Machine-learning estimates, not calculations

At the estimated HSE06 level, migration of interstitial Au in SiC (space group F-43m) (3C, charge -1) shows a diffusion barrier of 1.81 eV.

According to ML-predicted HSE06, the +2 state of the interstitial Nb atom in Ge (diamond-cubic) has a migration barrier of 1.53 eV.